Estimates for ideal, clean interfaces

- R3̄m PtTe(0001)/Cmcm NiB(010) stack: surrogate r2SCAN+rVV10 work of interfacial separation 1.19 J m⁻²